# Predictions of a model fitted to DFT for materials that may not exist (not calculations)

According to ML-r2SCAN, WIr4Ga3 (space group I4/mmm) has a transport spin polarization P_t of 9 %. According to ML-r2SCAN, SrNiIrP2 (space group I-4m2, No. 119) has a transport spin polarization P_t of 11 %. At the ML-r2SCAN level, Zr5NiZn4 (space group P4/mmm) shows a transport spin polarization P_t of -4 %. At the ML-r2SCAN level, CoGe2As4 (space group C2/m, No. 12) shows a transport spin polarization P_t of 21 %. According to ML-r2SCAN, V5W4Rh (space group P4/mmm, No. 123) has a transport spin polarization P_t of -7 %. According to ML-r2SCAN, Mg2ScTi3Ni2W (space group P4/mmm, No. 123) has a transport spin polarization P_t of 0 %. According to ML-r2SCAN, Sc4CoAg (space group P21/m, No. 11) has a transport spin polarization P_t of 4 %. At the ML-r2SCAN level, ScRu2GaC (space group Cmcm, No. 63) shows a transport spin polarization P_t of 4 %. According to ML-r2SCAN+rVV10, RbMnP2S7 (space group C2) has a transport spin polarization P_t of 100 %. According to ML-r2SCAN, Ir5GaB (space group P6/mmm) has a transport spin polarization P_t of 9 %. According to ML-r2SCAN, LaCuGe (space group P-6m2, No. 187) has a transport spin polarization P_t of 12 %. At the ML-r2SCAN level, Sc4CrGa3Ni7 (space group P-3m1) shows a transport spin polarization P_t of 1 %. According to ML-r2SCAN, CuRh2Pt3 (space group P21/m, No. 11) has a transport spin polarization P_t of 3 %. At the ML-r2SCAN level, LiNbRu2 (space group Fm-3m, No. 225) shows a transport spin polarization P_t of -6 %. According to ML-r2SCAN+U+rVV10, Cs3Li2V12Cl40 (space group P-1, No. 2) has a transport spin polarization P_t of 99 %. At the ML-r2SCAN level, GdFeAu (space group P-62m, No. 189) shows a transport spin polarization P_t of 8 %.